ML-r2SCAN predicts that LiRaCuF6 (space group P312) has an ε_inf of 2.62. ML-HSE06, on the structure from r²SCAN+rVV10 gives AgBiP2S6 (space group P42/mcm) an ion-clamped dielectric constant from the HSE06 hybrid functional of 7.00. ML-r2SCAN gives the strontium zinc selenide Sr3ZnSe4 (space group I4/mmm) an optical dielectric constant calculated with r2SCAN of 5.72. ML-r2SCAN gives BiVO4 (space group Pbcn) an optical dielectric constant calculated with r2SCAN of 5.66. ML-HSE06 gives LuS3Fe4O12 (space group Fddd) an ε_inf of 3.59. ML-HSE06 predicts that the barium zinc nitride BaZn2N2 (space group I4/mmm) has an ε_inf of 6.81. ML-r2SCAN gives aluminum tantalate (space group C2/c) an optical dielectric constant calculated with r2SCAN of 4.12. ML-HSE06 gives Ca3LiSbO6 (space group R-3c) an ε_inf of 3.29.